| compound | space group | case | functional | remark | result |
|---|---|---|---|---|---|
| Ag₂Co | No. 70 | - | ML-HSE06 hybrid DFT | - | estimated VBM–CBM gap 0.00 eV |
| HfGa₃ in contact with Ge(110) | - | - | ML-r2SCAN with HSE06 band edges | this method failed a lab check | electron injection barrier 0.52 eV |
| SnAu₃Y | No. 2 | - | ML-r2SCAN meta-GGA | - | ħω_p 3.83 eV |
| β-Al₀.₂₅In₀.₅Ga₁.₂₅O₃/β-Al₁.₂₅In₀.₅Ga₀.₂₅O₃ heterojunction grown on β-Ga₂O₃(001) | - | - | an ML model of a dielectric-dependent hybrid + SOC | this method failed a lab check | valence band step from β-Al₁.₂₅In₀.₅Ga₀.₂₅O₃ to β-Al₀.₂₅In₀.₅Ga₁.₂₅O₃ 0.31 eV |
| AuIr₂FeV₃Al | No. 156 | - | ML-r2SCAN meta-GGA | - | modulus of rigidity 76 GPa |
| BiNb₉Ba₂N₃ | No. 63 | - | ML-r2SCAN meta-GGA | - | incompressibility 94 GPa |
| Ag2HgGeS4 | Pc | - | ML-r2SCAN, without spin-orbit coupling, over all directions | - | conduction-band effective mass 0.155 mₑ |
| CaPd4Ga2 | P42/mnm | - | ML-r2SCAN meta-GGA | - | incompressibility 120 GPa |
| Co₂CaO₄ | No. 11 | Co_Ca–Ca_Co double antisite, charge: 0 | ML-r2SCAN meta-GGA | - | close anti-site pair energy 4.37 eV |
| InP₃ in contact with BeTe(001) | - | - | ML-r2SCAN with HSE06 band edges | this method failed a lab check | electron injection barrier 1.80 eV |
| amorphous Hf₄₀Te₆₀ (at.%) | - | - | ML-r2SCAN+D3 | a learned potential made the glass | estimated bandgap without tail states 1.82 eV |
| Li₂NaSiF₈ | No. 10 | Na antisite on the Li site | ML-HSE06 hybrid DFT | further charges may be stable | (0/−) defect level above the top of the valence band 4.71 eV |
| C₁₁H₁₆NO₅P | No. 4 | - | ML-r2SCAN meta-GGA | - | incompressibility 12.1 GPa |
| Bi2SeS3 | Cmc21 | Se and Bi on each other's sites, charge: 0 | ML-r2SCAN meta-GGA | - | close anti-site pair energy 1.63 eV |
| Ag4HgTeS5 | P-1 | neutral Hg vacancy, Hg-rich | ML-r2SCAN+rVV10 | - | formation energy 1.51 eV |
| BiSb₂S₅ | No. 2 | - | ML-r2SCAN+rVV10 | - | formation energy -0.31 eV atom⁻¹ |
| MgTa4Ru5 | P4/mmm | (102) surface | ML-r2SCAN meta-GGA | - | r²SCAN adsorption energy of S -3.25 eV |
| TiRh₂Ge | No. 139 | neutral Ge-site vacancy, Ge-rich regime | ML-r2SCAN meta-GGA | - | formation energy 2.00 eV |
| LiScAg2S2O10 | Cm | - | ML-r2SCAN meta-GGA | - | estimated VBM–CBM gap 0.59 eV |
| Al₇Si₂P₇ | No. 160 | Cu interstitial | an ML model of the study of a defect (r2SCAN+rVV10, against HSE06's band edges) | further charges may be stable | mid-gap defect formation energy in the most favourable chemical-potential limit 1.13 eV |
| GaPtO₄ | No. 109 | - | ML-r2SCAN meta-GGA | - | modulus of rigidity 93 GPa |
| amorphous Fe₇₀Hf₁₈Sr₇Ni₅ | - | - | ML-r2SCAN meta-GGA | a learned potential made the glass | formation energy E_f 0.09 eV atom⁻¹ |
| Cu2ZnCaTe2Se2 | C2 | neutral Zn vacancy, Zn-rich | ML-r2SCAN meta-GGA | - | formation energy 2.09 eV |
| CoCeON | No. 26 | - | ML-r2SCAN meta-GGA | - | formation energy -1.73 eV atom⁻¹ |